Properties predicted by machine learning for known or invented materials

- AlBa₂Ge₃ in Fmmm, no. 69: ML-DFT-r2SCAN mean ε2 over 800–2500 nm (interband only, no Drude term) 21.3